formula, symmetry, system, method, result
TiPt3W6O26, P63/m, -, ML-r2SCAN+U, minimum lattice thermal conductivity 0.73 W/(m K)
CaAlPO, P63mc, -, ML-r2SCAN, largest longitudinal g 65 mV m/N
(100)-oriented Zn2MoO5 surface, Cmcm, from the bulk band edges, ML-HSE06, electron affinity 4.2 eV
KRu(NH3)6(ClO4)2Cl2, R-3, -, ML-r2SCAN+rVV10 shifted to the HSE06 gap, onset of direct absorption at 10 per μm 6.4 eV
"NiAs-type RhTe(10-10) on top of fcc Cu(111), coincidence cell 2", -, -, ML-r2SCAN+rVV10, contact potential -0.2 eV
Sc3Cu2In, P4/mmm, -, ML-r2SCAN, spin polarisation of current -8 %
tetragonal Pb2ZrTiO6(100) [perovskite (110)] on top of cubic ZnSe(110), -, -, ML-r2SCAN+rVV10, interface dipole -1.1 eV
RbCu2PaCl8, P-1, -, ML-r2SCAN+rVV10, distance to the next valence band of its spin 0.08 eV